Estimates, from a fitted model

# ML-estimated mean atomic volume [Å³]; ML-estimated formation energy [eV/atom]; ML-estimated bulk modulus [gigapascals]; ML-estimated thermal conductivity λ [W/(m K)]
Ho3B5O12: 9.81 -3.3 190 7.6
Y3Te4: 31.0 -1.6 49 2.26
Bi0.58Na0.42Ti0.3Zr0.7O3: 12.99 -2.7 110 1.15
La0.98Ce0.02N0.94: 18.39 -1.6 120 3.55
P21/c NaTaTl2O4: 17.32 -2.0 42 1.16
Pnma Bi0.38Na0.62O3Ti0.4Zr0.6: 12.49 -2.8 120 1.38
CoB2H24C6N2: 8.29 -0.24 15 2.44
H4Si8SF4O2: 16.14 -1.2 16 2.85